## BaInPS in P1, #1
ML-DD-r²SCANH with spin-orbit coupling results
estimated electronic band gap: 2.3 eV

## LiC₂N₄ in Pbcm, #57
ML-r²SCAN results
shear modulus: 15 GPa

## Bi(0001)/single-layer BiOCl
ML-r²SCAN+rVV10 results
unrelaxed separation energy per unit area: 0.3 J m-2

## P2Po2O9 in Cc, Cl on O's site
ML-r²SCAN with HSE06 band edges results
remark: further charges may be stable
(+1/0) CTL above the VBM: 3.5 eV